Machine-learning estimates, not calculations

Within ML-r2SCAN+rVV10, a Cmcm YSi(111)/Pnma Co₂Si(101) stack is found to have a work of separation W_sep of 3.45 J/m^2.

Within ML-r2SCAN+rVV10, C2/m TaAs2(20-1) on R-3m BaTiF6(11-20) (remark: this method failed a lab check: work of separation) is found to have a work of separation W_sep of 0.33 J/m^2.